Task: estimate the ML-DFT (r2SCAN) result for monoclinic Mg₄IrGe (102) (#15).
Answer: work function Φ 3.54 eV

Task: estimate the ML-r2SCAN and r2SCAN+rVV10 result for rhombohedral Cs₄Bi₂CdCl₁₂ (#166).
Answer: total (electronic + ionic) dielectric constant 8.2

Task: estimate the ML-DFT (r2SCAN) result for orthorhombic Hf₅ZrP₆ (#71).
Answer: predicted band gap Eg 0.00 eV

Task: estimate the ML-DFT (r2SCAN) result for Rb5PuAtF12 (P-1).
Answer: mh* 33 m_e

Task: estimate the ML-DFT (r2SCAN) result for NaAlHfTa2WO12 (P-421m).
Answer: bulk modulus 187 GPa

Q: What does ML-optB86b-vdW give for RuGe2 (Pnma)?
A: The predicted band gap Eg is 0.00 eV.

Q: What does an ML model of a learned potential give for amorphous As₁₀Ge₁₈Se₁₂Te₆₀?
A: The mass per unit volume is 5.14 g/cm3.

Task: estimate the ML-r2SCAN+rVV10 result for Fm-3m TiC(100) on I4/mcm KN3(101) (remark: this method failed a lab check).
Answer: separation work 0.48 J/m^2